Machine-learning estimates, not calculations

Pt$_3$Ge$_2$ (001)/Pd (111) interface by ML-r²SCAN+rVV10 => interfacial work of separation 2.82 J/m2
Pnma P2O5(100) on P-4m2 AlGaAs2(112) [zincblende (110)] by ML-r²SCAN+rVV10 => interfacial work of separation 0.24 J/m2
YOF (0001)/MgSb$_2$O$_6$ (001) interface by ML-r²SCAN+rVV10 => interfacial work of separation 1 J/m2
AuSn$_4$ (001)/K$_3$P (10$\bar{1}$0) interface by ML-r²SCAN+rVV10 (remark: this method failed a lab check: work of separation) => interfacial work of separation 1 J/m2